# Properties predicted by machine learning (not calculations)

an ML model of a dielectric-dependent hybrid with spin–orbit coupling predicts that KTa₀.₅Nb₀.₅O₃/PbSnO₃, coherently strained to (001)-oriented KNbO₃ (remark: this method failed a lab check) has a conduction band discontinuity ΔEc (positive if higher in PbSnO₃) of 0.4 eV.
an ML model of a learned potential predicts that non-crystalline 71.1Al₂O₃·24.6SiO₂·4.4La₂O₃ has a ρ of 3.1 g/cm³.
ML-r2SCAN with HSE06 band edges gives VPt3 on GaN(000-1) (remark: this method failed a lab check) an electron Schottky barrier of 1.3 eV.
ML-DFT-r2SCAN predicts that WNbS₄ (P6̄m2, No. 187) has an E_f of -1.0 eV/atom.
ML-DFT-r2SCAN gives C3H7NO (R3) (remark: without LO-TO splitting) a highest Γ-point phonon frequency of 3252 1/cm.
ML-DFT-r2SCAN gives Rb3Li6TiAg2Au12 (Amm2) an E_f of -0.4 eV/atom.
ML-DFT-r2SCAN gives Cd₂GeO₄ (P4₁22, No. 91) (temperature: 300) a mean κ_lat at 300 K with no phonon–isotope scattering (r2SCAN phonon BTE) of 6 W/m-K.
ML-DFT-r2SCAN predicts that SnRh₂Ni₈ (C2/m, No. 12) has a modulus of elasticity in shear of 86 GPa.
ML-DFT-r2SCAN predicts that Cs3Li2PdF9 (P-3m1) has a conduction-band effective mass of 9 mₑ.
ML-DFT-r2SCAN predicts that non-crystalline Si₀.₄₉Y₀.₄₇Ta₀.₀₄O₁.₀₈₇N₀.₄₆₆ (remark: a learned potential made the glass) has an estimated band gap including tail states of 3.4 eV.
ML-DFT-r2SCAN predicts that Cu₃RbTe₂ (C2/m, No. 12) has a static dielectric constant κ of 13.
ML-DFT-r2SCAN gives Ta₂Zr₆O₁₇ (Ima2, No. 46) a modulus of elasticity in shear of 90 GPa.
ML-DD-RSH-CAM predicts that Cu vacancy in Cu2HgSiTe4 (I-42m) (remark: further charges may be stable) has an acceptor ionization energy (-1/0) of 0.0 eV.
ML-r2SCAN+rVV10 predicts that UO2Cl2·3H2O (P21/c) has an estimated VBM–CBM gap of 2.5 eV.
ML-DFT-r2SCAN gives Ba2Cr3MgGa4 (P-4m2) a B0 of 49 GPa.
ML-r2SCAN+rVV10 with HSE06 band edges predicts that antimonene monolayer contacted by Pt₃Sn(111) (remark: this method failed a lab check) has an electron Schottky barrier of 0.8 eV.